These calculated values have been blurred a little, so none is exact

formula; case; functional; remark; association energy (N_O^{4+} + Si_Hf^{0} -> (N_O–Si_Hf)^{4+}, positive if bound) [eV]
monoclinic HfO2; nitrogen–silicon complex (N_O–Si_Hf); approximate HSE06; N_O–Si_Hf(+4) has rearranged away from the named sites; 2.33